# Approximate values from a learned model for materials that may not exist (not calculations)

We ran ML-DFT-r2SCAN on aluminum-hafnium glass (86 at.% Al and 14 at.% Hf, 2.516 g/cm3) (remark: a learned potential made the glass) and found that its static dielectric constant is 17.
We ran ML-DFT-r2SCAN on amorphous La21.8Zr8.5Hf6.7O63 (remark: a learned potential made the glass) and found that its static dielectric constant is 24.
We ran ML-DFT-r2SCAN on amorphous Al18.4Ti12.4Sc6.8O62.5 (remark: a learned potential made the glass) and found that its static dielectric constant is 16.
We ran ML-DFT-r2SCAN on amorphous Zr96La4 oxide (remark: a learned potential made the glass) and found that its static dielectric constant is 24.
When amorphous Al24.4Si9.1Mg5.9O60.6 is calculated with ML-DFT-r2SCAN (remark: a learned potential made the glass), the static dielectric constant is 8.
When amorphous Ir57Bi21P13Si9 oxide is calculated with ML-DFT-r2SCAN (remark: a learned potential made the glass), the static dielectric constant is 14.
When amorphous indium-arsenic-tellurium (11 at.% In, 63 at.% As and 26 at.% Te) is calculated with ML-DFT-r2SCAN (remark: a learned potential made the glass), the static dielectric constant is 22.
We ran ML-DFT-r2SCAN on amorphous Cu32Mg31Ge26In11 oxide (remark: a learned potential made the glass) and found that its static dielectric constant is 11.
We ran ML-DFT-r2SCAN on amorphous Hf59Ta41 oxynitride with 50% N (remark: a learned potential made the glass) and found that its static dielectric constant is 26.
We ran ML-DFT-r2SCAN on amorphous Cu70Pb30 oxide (remark: a learned potential made the glass) and found that its static dielectric constant is 16.
When amorphous W69Ge17B14 oxide is calculated with ML-DFT-r2SCAN (remark: a learned potential made the glass), the static dielectric constant is 9.
We ran ML-DFT-r2SCAN on amorphous zinc-gallium-selenium (34 at.% Zn, 10 at.% Ga and 56 at.% Se) (remark: a learned potential made the glass) and found that its static dielectric constant is 12.
We ran ML-DFT-r2SCAN on amorphous Al51Fe34B15 oxide (remark: a learned potential made the glass) and found that its static dielectric constant is 10.
We ran ML-DFT-r2SCAN on amorphous antimony-tellurium-selenium (10 at.% Sb, 22 at.% Te and 68 at.% Se) (remark: a learned potential made the glass) and found that its static dielectric constant is 20.
We ran ML-DFT-r2SCAN on amorphous Si27Ge3.8Ca3.8O65.4 (remark: a learned potential made the glass) and found that its static dielectric constant is 5.0.
We ran ML-DFT-r2SCAN on amorphous germanium-antimony-tellurium-selenium (13 at.% Ge, 5 at.% Sb, 12 at.% Te and 70 at.% Se) (remark: a learned potential made the glass) and found that its static dielectric constant is 12.
We ran ML-DFT-r2SCAN on amorphous W19.8Si7O73.3 (remark: a learned potential made the glass) and found that its static dielectric constant is 9.
We ran ML-DFT-r2SCAN on amorphous Ta84Co9B7 oxide (remark: a learned potential made the glass) and found that its static dielectric constant is 18.
We ran ML-DFT-r2SCAN on amorphous Ta17.2Ga9.6La6.3O66.9 (remark: a learned potential made the glass) and found that its static dielectric constant is 17.
We ran ML-DFT-r2SCAN on amorphous Nb75Ti15Al5Si5 oxide (remark: a learned potential made the glass) and found that its static dielectric constant is 22.
When amorphous Ge65Mg17In10Zn8 oxide is calculated with ML-DFT-r2SCAN (remark: a learned potential made the glass), the static dielectric constant is 9.
When amorphous Al92Y8 oxynitride with 12% N is calculated with ML-DFT-r2SCAN (remark: a learned potential made the glass), the static dielectric constant is 10.
We ran ML-DFT-r2SCAN on amorphous Si21.7K8.8P6.2O63.3 (remark: a learned potential made the glass) and found that its static dielectric constant is 5.1.
When amorphous Zn50Si28Al15Sn7 oxide is calculated with ML-DFT-r2SCAN (remark: a learned potential made the glass), the static dielectric constant is 9.